ML-r2SCAN+rVV10 shifted to the HSE06 gap predicts that BaLaAuTeSe2 (space group Cmcm) has an estimated onset–gap separation (E_onset − E_gap) of 0.415 eV.

ML-r2SCAN meta-GGA predicts that CuTb2KSe4 (space group Cmcm) has a universal anisotropy index A^U of 0.40.

ML-r2SCAN+rVV10 predicts that orthorhombic Ta3N5(110)/cubic KHgF3(110) has an interfacial dipole energy of 0.12 eV.

ML-r2SCAN meta-GGA gives TaBa2N3 (space group C2/c) an ionic part of the relative permittivity of 11.9.

ML-r2SCAN+rVV10 predicts that AgSiSSe4 (space group Imma) has an avg. Im ε_inter for λ from 800 to 2500 nm of 6.3.

ML-r2SCAN meta-GGA gives VRuIr6 (space group Fm-3m) an abs((N_↑ − N_↓)/(N_↑ + N_↓)) at E_F of 8.8 %.

ML-r2SCAN meta-GGA gives Y2WRu5Si2 (space group P4/mbm) a reflectivity (650 nm) of 54.5 %.

ML-r2SCAN meta-GGA predicts that Mg8ZnRh3Au6 (space group Pmc21) has a −Re(ε)/Im(ε) at a wavelength of 633 nm of 0.72.

ML-r2SCAN+U gives CaVF7 (space group P2_1/c) a ΔE to next VB (same spin) of 0.001 eV.

ML-r2SCAN meta-GGA predicts that CuNiMn2Sb2 (space group R3m) has a DOS(E_F) (with SOC) of 0.205 per eV per atom.

ML-r2SCAN meta-GGA predicts that IrIn3Nb12 (space group Pmmm) has an avg. Im ε_inter for λ from 800 to 2500 nm of 61.4.

ML-r2SCAN+rVV10 predicts that Ga6RhTa2 (space group C2/m) has a Young's modulus (Y) of 202 GPa.